Os(0001) in contact with ZnO(10−10) by ML-r2SCAN+rVV10 with HSE06 band edges → electron injection barrier 0.3 eV
Mo(110) in contact with YTaO4(010) by ML-r2SCAN+rVV10 with HSE06 band edges → electron injection barrier 1.1 eV
Al(001) on LiYF4(101) (scheelite structure) by ML-r2SCAN+rVV10 with HSE06 band edges → electron injection barrier 3.4 eV
Au(001) in contact with BaO-terminated BaTiO3(001) by ML-r2SCAN+rVV10 with HSE06 band edges → electron injection barrier 2.5 eV
Ca(001) in contact with MgAl2O4(001) by ML-r2SCAN+rVV10 with HSE06 band edges → electron injection barrier 1.6 eV
Ti(0001) on ZrO2(101) (tetragonal zirconia structure) by ML-r2SCAN+rVV10 with HSE06 band edges → electron injection barrier 1.1 eV
Ga(010) on KBr(110) (rock salt structure) by ML-r2SCAN+rVV10 with HSE06 band edges → electron injection barrier 2.4 eV
Pt(001) in contact with SrF2(110) by ML-r2SCAN+rVV10 with HSE06 band edges → electron injection barrier 5.0 eV